{"compound": "amorphous LaSiYOxNy (La:Si:Y = 42:34:24, O:N = 66:34)", "method": "an ML model of a learned potential", "density [g/cm^3]": 5.1}
{"compound": "amorphous SiYOxNy (Si:Y = 68:32, O:N = 91:9)", "method": "an ML model of a learned potential", "density [g/cm^3]": 3.3}
{"compound": "amorphous SiScAlOxNy (Si:Sc:Al = 51:42:7, O:N = 69:31)", "method": "an ML model of a learned potential", "density [g/cm^3]": 3.2}
{"compound": "a-TiO₂–SiO₂–Sc₂O₃–Al₂O₃ (36.1 mol% TiO₂, 34.8 mol% SiO₂, 16.1 mol% Sc₂O₃, 12.9 mol% Al₂O₃)", "method": "an ML model of a learned potential", "density [g/cm^3]": 3.3}
{"compound": "amorphous Al58Si23Y19 oxide", "method": "an ML model of a learned potential", "density [g/cm^3]": 3.2}
{"compound": "amorphous As29Si18Te43Se10", "method": "an ML model of a learned potential", "density [g/cm^3]": 4.5}
{"compound": "amorphous Si68Y23Ta9 oxynitride with 12% N", "method": "an ML model of a learned potential", "density [g/cm^3]": 3.6}
{"compound": "amorphous Ga0.04Ge0.18Sb0.22Te0.56", "method": "an ML model of a learned potential", "density [g/cm^3]": 5.7}
{"compound": "amorphous As0.09Sb0.08Se0.83", "method": "an ML model of a learned potential", "density [g/cm^3]": 4.4}
{"compound": "amorphous Ge46Ga14Sb11S29", "method": "an ML model of a learned potential", "density [g/cm^3]": 4.4}
{"compound": "amorphous Sc0.55Al0.45O1.5", "method": "an ML model of a learned potential", "density [g/cm^3]": 3.5}
{"compound": "amorphous Sc0.37Si0.34Ti0.21Y0.08O1.775", "method": "an ML model of a learned potential", "density [g/cm^3]": 3.4}